{"compound": "ZnTe0.375S0.625/In0.25Al0.375Ga0.375As0.375P0.625 on InAs(001)", "method": "ML-HSE06+SOC", "remark": "this method failed a lab check", "hole barrier from the first layer into the second layer [eV]": -0.14}